Predictions of a model fitted to DFT (not first-principles results)

ML-r²SCAN+rVV10 run on amorphous Si₀.₇₉C₀.₂₁ (ρ = 2.174 g/cm³) (remark: a learned potential made the glass) finished: modulus of elasticity in tension = 115 GPa
ML-r²SCAN+U on a learned potential's paths run on AsBaO₃ [Pccn, No. 56], O vacancy (V_O) diffusion, ion charge: -2, path: the easiest finished: migration energy = 0.52 eV
ML-DFT-r2SCAN run on crystalline OsRu/amorphous Al₂O₃ (remark: a learned potential made the glass) finished: work of adhesion W_ad for rigid separation = 1.39 J/m2
ML-DFT-r2SCAN run on amorphous Si₀.₈₄Mg₀.₁₆O₁.₈₄ (remark: a learned potential made the glass) finished: energy of formation = -2.91 eV/atom